Machine-learning estimates, not calculations

Formula  Method  Remark  Interfacial work of separation [J/m^2]
rhombohedral NaHF2(01-12) with a cubic NiAl(111) overlayer  estimated r2SCAN+rVV10  this method failed a lab check: work of separation  0.8